Estimates for ideal, clean interfaces

- P-6m2 WC(10-10) on Pnma HfSi(001): ML-predicted r²SCAN+rVV10 work of separation 3.25 J/m²
- tetragonal Ca4As2O(103) deposited on tetragonal HgCdTe2(100) [zincblende (110)]: ML-predicted r²SCAN+rVV10 work of separation 1.03 J/m²
- Ta(110) on MoN(10−11): ML-predicted r²SCAN+rVV10 (remark: this method has passed no lab check, and failed one on pairs that react) work of separation 4.62 J/m²
- P6422 TaSi2(10-11) on I4/mcm Ta5Ge3(110): ML-predicted r²SCAN+rVV10 work of separation 4.14 J/m²
- Pm-3m ScPt(110) on Pnma La2TiO5(100): ML-predicted r²SCAN+rVV10 (remark: this method failed a lab check: work of separation) work of separation 1.8 J/m²
- cubic GdSb(100) deposited on cubic BAs(100): ML-predicted r²SCAN+rVV10 (remark: this method failed a lab check: work of separation) work of separation 1.4 J/m²
- hexagonal Ti(0001) deposited on orthorhombic Sr2Si(100): ML-predicted r²SCAN+rVV10 (remark: this method failed a lab check: work of separation) work of separation 1.62 J/m²
- cubic Nb(111) deposited on cubic K2Pt(111): ML-predicted r²SCAN+rVV10 (remark: this method failed a lab check: work of separation) work of separation 2.13 J/m²